Estimated by a model fitted to DFT

Compound	Method	Remark	Work of separation [J/m²]
Pm-3m SrTiO3(100) on I4/mmm BaO2(001)	ML-predicted r2SCAN+rVV10	-	1.4
Fm-3m VH2(111) on P63/mmc NbSe2(0001)	ML-predicted r2SCAN+rVV10	-	1.2
NiSi(001) on K₂PdCl₄(111)	ML-predicted r2SCAN+rVV10	this method failed a lab check: work of separation	1.3
HfRu(100) on monoclinic MoO₂(100)	ML-predicted r2SCAN+rVV10	-	3.5
film of Cr(110) on C49-structured HfSi₂(101)	ML-predicted r2SCAN+rVV10	this method has passed no lab check, and failed one on pairs that react	3.6
Pm-3m VRh3(100) on Fm-3m Cu(111)	ML-predicted r2SCAN+rVV10	-	4.1
PdF₄(100) on PbF₂(111)	ML-predicted r2SCAN+rVV10	-	1.4
Co₂MnSi(111) on GaAs(111)A	ML-predicted r2SCAN+rVV10	this method failed a lab check: work of separation	2.7
ScGe(001) on LaSF(001)	ML-predicted r2SCAN+rVV10	this method failed a lab check: work of separation	0.9
Li(100) on ZrPtGe(001)	ML-predicted r2SCAN+rVV10	-	2.4
AlTi₄N₃(0001) on SrTiO₃(110)	ML-predicted r2SCAN+rVV10	this method failed a lab check: work of separation	2.8
TiW(100) [bcc (100)] on hexagonal GaN(101̄0)	ML-predicted r2SCAN+rVV10	this method failed a lab check: work of separation	2.9
film of Cr(110) on S-terminated 211 MAX-structured Ti₂SC(0001)	ML-predicted r2SCAN+rVV10	this method has passed no lab check, and failed one on pairs that react	2.8
P21/c Ag2SiS3(001) on P41212 TeO2(101)	ML-predicted r2SCAN+rVV10	-	0.5
RbLuS₂(101̄1) on CsO(011)	ML-predicted r2SCAN+rVV10	-	0.4
RuAl₂(001) on SrGa₂Te₄(010)	ML-predicted r2SCAN+rVV10	-	0.6
FePt(001) on Ta₂B(001)	ML-predicted r2SCAN+rVV10	-	5.3
Ni(111) on NaF(001) (rock salt structure)	ML-predicted r2SCAN+rVV10	this method failed a lab check: a work of adhesion's change between two substrates	0.4
film of Sn(100) on O-terminated delafossite-structured PtCoO₂(0001)	ML-predicted r2SCAN+rVV10	this method has passed no lab check, and failed one on pairs that react	2.5
I4/mmm MoSi2(001) on R32 Ni3S2(10-11)	ML-predicted r2SCAN+rVV10	-	2.1
orthorhombic CsPbBr₃(010) on Cu₂CdSnTe₄(101)	ML-predicted r2SCAN+rVV10	-	0.4
BaWO₄(001) on PrOCl(001)	ML-predicted r2SCAN+rVV10	-	0.8
Pt(111) on Bi₂O₃(010)	ML-predicted r2SCAN+rVV10	this method failed a lab check: work of separation	1
Li(110) on ThRh₃(110)	ML-predicted r2SCAN+rVV10	-	2.7